A fitted model's guesses for known or invented materials (not first-principles results)

When the (0 1 0) surface plane of orthorhombic Ca2 Rh3 Si5 [Ibam] is calculated with ML-DFT (r2SCAN), the electron work function is 3.93 eV.
When bilayer LuI(OH)2 is calculated with ML-r²SCAN+rVV10 (remark: this method failed a lab check), the work of separation is 0.650 J/m^2.
We ran ML-r²SCAN+rVV10 on YGaSe3 [R3m] and found that its hole effective mass is 0.91 m_0.
When MoSi2-type OsAl2(001)/KNaO(101) (I4/mmm) is calculated with ML-r²SCAN+rVV10 with HSE06 band edges, the ΔEv (OsAl2 relative to KNaO) is 2.19 eV.
When rhombohedral Ba1 Hf1 Te2 [R-3] is calculated with ML-DFT (r2SCAN), the E_f is -1.23 eV per atom.
When Ba2InO3Cl [P4/nmm] is calculated with ML-DFT (r2SCAN), the shear modulus of elasticity is 32.9 GPa.
We ran ML-DFT (r2SCAN) on a-Si–B–O–N (20.3 at.% Si, 18 at.% B, 49.3 at.% O and 12.3 at.% N) (remark: a learned potential made the glass) and found that its static dielectric constant is 4.15.
When a dilute Sn impurity in ω-Ti is calculated with ML-DFT (r2SCAN), the solution energy relative to the elemental solute is -1.07 eV.